Estimates, from a fitted model

# ML-estimated melting point [K]; ML-estimated incompressibility [GPa]; ML-estimated energy of formation [eV/atom]; ML-estimated Debye temperature [K]
Ba1.21Ca0.79C2O6 = 1335 56 -2.53 360
Ba2Si3W6 = 2051 102 -0.14 256
KCaVC2O4 = 1324 59 -1.97 388
lanthanum silicide (La2Si17) = 1281 92 -0.18 475
intermetallic LiGa3 = 594 54 -0.21 310
gold copper fluoride (Au2CuF8) = 605 24.3 -1.26 195
strontium hafnium fluoride (Sr2HfF8) = 1307 67 -4.19 331
rubidium hafnium silver fluoride (Rb3Hf2AgF12) = 944 39.1 -3.44 221